Surrogate-model predictions

ZnTe, interstitial Br atom carrying total charge +1, zinc-blende by ML-estimated r2SCAN => diffusion barrier 0.87 eV
wurtzite ZnO, diffusing H interstitials carrying total charge -1 by ML-predicted r2SCAN => migration enthalpy 1.05 eV
CdTe in F-43m, F_int in the -1 charge state, zinc-blende by ML-r2SCAN => energy barrier for diffusion (excluding formation) 0.92 eV
Hf0.5Zr0.5O2 in hafnia's polar orthorhombic form, with Hf and Zr in alternate (001) planes, Al_i carrying total charge -1 by ML-predicted r2SCAN => kinetic barrier to long-range diffusion 1.49 eV
MoS2 in P63/mmc, interstitial Al atoms in charge state +3, bulk 2H by surrogate r2SCAN => rate-limiting migration barrier 1.2 eV
GaAs, diffusing O interstitials [0], zinc-blende by ML-estimated r2SCAN => long-range migration barrier 1.96 eV
BeO, +2 state of interstitially diffusing Ta, wurtzite by ML-predicted r2SCAN => long-range migration barrier 2.08 eV
Si in Fd-3m, C interstitial in charge state +2, diamond-cubic by ML-predicted r2SCAN => activation energy for migration 0.82 eV
Al2O3, Mo interstitial in the +4 charge state, θ-phase by surrogate r2SCAN => hopping barrier for long-range diffusion 1.6 eV
ZrSiO4 in I41/amd, Te migration by the vacancy mechanism, zircon-type, on O's site, paired with a vacancy of O, charge +1 by estimated HSE06 => energy barrier for diffusion (excluding formation) 3.74 eV
AlN in P63mc, Y migration by the interstitial mechanism, wurtzite, charge +3 by ML-estimated r2SCAN => migration energy 1.61 eV
orthorhombic Si2N2O, Ag_i [-1] by ML-predicted r2SCAN => energy barrier for diffusion (excluding formation) 0.54 eV
ZrO2 in P21/c, interstitial silicon diffusion, monoclinic, charge +2 by estimated r2SCAN => kinetic barrier to long-range diffusion 2.45 eV
bixbyite Sc2O3, mobile interstitial Co [+2] by ML-predicted r2SCAN => migration barrier 1.69 eV
La2O3, As on O moving with a neighbouring V_O in the -1 charge state, hexagonal by ML-estimated HSE06 => migration barrier 2.89 eV
GaSb in F-43m, +1 state of Ag_Ga bound to a nearest-neighbour Ga vacancy, zinc-blende by ML-HSE06 => migration enthalpy 1.4 eV
SiC in P63mc, vacancy-assisted Cd on C sites (with V_C) with charge 0, 4H by ML-estimated r2SCAN => rate-limiting migration barrier 5.13 eV
MgO in Fm-3m, Ag migration by the interstitial mechanism, rock-salt, charge 0 by estimated r2SCAN => long-range migration barrier 0.37 eV
hcp Ti, Mn_Ti + V_Ti complex by ML-estimated r2SCAN => hopping barrier for long-range diffusion 0.7 eV
BAs, interstitial Cu atoms with charge +2, zinc-blende by surrogate HSE06 => migration barrier 1.46 eV
CaF2 in Fm-3m, interstitial Si diffusion, fluorite-type, charge +4 by surrogate r2SCAN => migration barrier 2.33 eV
C in Fd-3m, S migration by the vacancy mechanism, diamond-cubic, on C's site, paired with a vacancy of C, charge +1 by ML-HSE06 => diffusion barrier 8.17 eV
GaN in P63mc, S migration by the interstitial mechanism, wurtzite, charge +2 by ML-HSE06 => activation energy for migration 1.32 eV
bixbyite Y2O3, mobile interstitial Nb carrying total charge +2 by surrogate r2SCAN => hopping barrier for long-range diffusion 2.21 eV
aluminum arsenide, interstitial vanadium diffusion, 2+ charge state by ML-estimated DFT-r2SCAN => migration barrier 1.66 eV
SnO in P4/nmm, +3 state of interstitial Sc atoms, tetragonal by ML-predicted HSE06 => rate-limiting migration barrier 0.92 eV
hafnon, HfSiO4, Co in interstitial configuration in charge state +3 by ML-r2SCAN => activation energy for migration 1.01 eV
SiGe, ordered as zinc blende (the real alloy is random), -2 state of the C interstitial by ML-predicted r2SCAN => migration energy 0.83 eV
InP in F-43m, S migration by the interstitial mechanism, zinc-blende, charge +1 by estimated r2SCAN => diffusion barrier 1.08 eV
TiO2, Sc interstitial [+3], anatase by ML-estimated r2SCAN => migration enthalpy 1.21 eV
YF3, Te substituting F and migrating via a F vacancy [+2], orthorhombic by ML-predicted r2SCAN => activation energy for migration 1.69 eV
ZnSe, Fe_Zn bound to a nearest-neighbour Zn vacancy with charge -3, zinc-blende by surrogate HSE06 => migration barrier 1.31 eV